Compound; Space group; Theory; Shear elastic modulus [GPa]
La2TeOF2; P4mm, no. 99; ML-r2SCAN meta-GGA; 40.5
TaNbPd4; C2/m, no. 12; ML-r2SCAN meta-GGA; 72